Formula & Symmetry & System & Theory & Surface energy per unit area [J/m^2] \\
\hline
CaAsO3 & P1 & (010) surface & ML-r²SCAN & 0.52 \\
Sn₃Ti₅(100) surface & I4/mcm & - & ML-r²SCAN & 1.49 \\
Pt₃PdV₂(101) surface & Pmm2 & - & ML-r²SCAN & 2.16 \\
InZn₁₆Ag₇B₈O₃₂(001) surface & I4̄2m & - & ML-r²SCAN & 0.91 \\
Cd30GeSe16S16 & Cm & (11-1) surface & ML-r2SCAN+rVV10 & 0.50 \\
NdNiBi3O9 & Pm & (111) surface & ML-r²SCAN & 0.74 \\
Y₄Sr₃O₉(102̄) surface & Cc & - & ML-r²SCAN & 1.15 \\
Pd₂NdO₄(110) surface & I4₁/a & - & ML-r²SCAN & 1.51 \\
Mo₂Nb₂O₁₁(100) surface & Pmn2₁ & - & ML-r²SCAN & 0.57 \\
Ta₂CaTe₆(201̄) surface & C2/m & - & ML-r2SCAN+rVV10 & 0.20 \\
LaScGa2 & P4/mmm & (111) surface & ML-r²SCAN & 1.00 \\
WFe2MoAs2 & Pmn21 & (100) surface & ML-r²SCAN & 1.63 \\
ZnCdSe2 & P-4m2 & (001) surface & ML-r²SCAN & 0.48 \\
Sc11Ir4 & Fm-3m & (311) surface & ML-r²SCAN & 1.56 \\
Rh₂PtNa(100) surface & Pnma & - & ML-r2SCAN+rVV10 & 1.53 \\
Fe2Bi & Amm2 & (111) surface & ML-r²SCAN & 0.57 \\